Estimates for ideal, clean interfaces

ML-r2SCAN+rVV10 gives I-43d Sc4C3(110) on Fm-3m K2SnCl6(110) a work of separation of 1.92 J/m².
ML-r2SCAN+rVV10 predicts that P63/mmc Mg(10-10)/Pnma ZrPtGe(001) has a work of separation of 2.76 J/m².
ML-r2SCAN+rVV10 predicts that P63/mmc Ta4AlC3(0001)/P63/mcm Hf5Si3(10-10) has a work of separation of 4.62 J/m².
ML-r2SCAN+rVV10 predicts that Rh(111)/Sn-terminated SrSnO3(010) (orthorhombic perovskite type) (remark: this method failed a lab check: a work of adhesion's change between two substrates) has a work of separation of 2.18 J/m².
ML-r2SCAN+rVV10 predicts that P63/mmc Ti2AlC(0001) on Pm-3m Cu3Au(100) has a work of separation of 4.38 J/m².
ML-r2SCAN+rVV10 gives Cmcm LaRh(001) on P63/mmc ScTe(10-11) a work of separation of 1.85 J/m².
ML-r2SCAN+rVV10 gives Pn-3m SiC2N4(100)/Fm-3m PbS(100) a work of separation of 0.52 J/m².
ML-r2SCAN+rVV10 gives P4/mmm NbIr(110) on P2/c ScNbO4(110) (remark: this method failed a lab check: work of separation) a work of separation of 2.21 J/m².
ML-r2SCAN+rVV10 gives P63/mmc Nb2AlC(10-10)/P4/mcc NbTe4(110) a work of separation of 1.19 J/m².
ML-r2SCAN+rVV10 predicts that I4/mmm SrGa4(112)/Fm-3m Ni(110) has a work of separation of 3.2 J/m².
ML-r2SCAN+rVV10 predicts that Cu(001)/LaAlO3(10−14) (rhombohedral perovskite type) (remark: this method failed a lab check: a work of adhesion's change between two substrates) has a work of separation of 1.22 J/m².
ML-r2SCAN+rVV10 gives La(001)/OsO2(101) (rutile type) (remark: this method has passed no lab check, and failed one on pairs that react) a work of separation of 4.02 J/m².
ML-r2SCAN+rVV10 predicts that P4/mmm CoPt(001) on P42/mnm TiO2(110) (remark: this method failed a lab check: work of separation) has a work of separation of 1.54 J/m².
ML-r2SCAN+rVV10 gives Fm-3m Al(111)/Pm-3m FeCo(110) a work of separation of 3.79 J/m².
ML-r2SCAN+rVV10 predicts that Fm-3m HfB12(111)/Fd-3m LaRu2(111) has a work of separation of 4.64 J/m².
ML-r2SCAN+rVV10 gives P-3m1 TiSe2(0001)/I4/mmm MoSi2(101) a work of separation of 0.91 J/m².
ML-r2SCAN+rVV10 gives P-4m2 AlInP2(100) [zincblende (110)]/Fm-3m Li2S(110) a work of separation of 1.48 J/m².
ML-r2SCAN+rVV10 predicts that P63/mmc LaSeF(0001)/I4/mmm Sr4As2O(101) has a work of separation of 1.18 J/m².
ML-r2SCAN+rVV10 predicts that F-43m AlSb(111)B/F-43m ZnTe(111)B has a work of separation of 0.69 J/m².
ML-r2SCAN+rVV10 predicts that I-4 Zr3Te(100)/I-42m Cu2HgGeS4(001) (remark: this method failed a lab check: work of separation) has a work of separation of 2.67 J/m².
ML-r2SCAN+rVV10 gives P63/mmc AuSn(10-11)/I-43d Cu15Si4(100) a work of separation of 2.06 J/m².
ML-r2SCAN+rVV10 gives F-43m GaP(110)/Pm-3m Ca3SnO(110) a work of separation of 0.98 J/m².
ML-r2SCAN+rVV10 predicts that P4/mmm MnPd(110) on P6/mmm LaZn5(10-10) has a work of separation of 2.9 J/m².
ML-r2SCAN+rVV10 predicts that Pbam Bi2Al4O9(010)/Fd-3m ZnAl2O4(110) has a work of separation of 1.07 J/m².
ML-r2SCAN+rVV10 gives P6/mmm TaB2(10-11)/R3c BiAlO3(11-20) (remark: this method failed a lab check: work of separation) a work of separation of 1.93 J/m².
ML-r2SCAN+rVV10 predicts that R-3 Pd20Te7(01-12)/C2/m Gd3BiO3(100) (remark: this method failed a lab check: work of separation) has a work of separation of 1.65 J/m².
ML-r2SCAN+rVV10 predicts that Ca(111) on PbWO4(101) (scheelite structure) (remark: this method failed a lab check: a work of adhesion's change between two substrates) has a work of separation of 1.35 J/m².
ML-r2SCAN+rVV10 gives Pm-3m TaIr3(100)/Fd-3m YPt2(100) a work of separation of 4.72 J/m².
ML-r2SCAN+rVV10 gives I41md NbAs(001)/Fm-3m HoS(100) a work of separation of 2.33 J/m².
ML-r2SCAN+rVV10 gives P6/mmm HfB2(10-11) on Fm-3m Na2O(110) (remark: this method failed a lab check: work of separation) a work of separation of 1.55 J/m².
ML-r2SCAN+rVV10 predicts that P6/mmm BaAg5(10-10)/I41/amd HfSiO4(110) (remark: this method failed a lab check: work of separation) has a work of separation of 0.78 J/m².
ML-r2SCAN+rVV10 gives P42/mnm V8N(110)/Fm-3m ScSb(100) a work of separation of 2.81 J/m².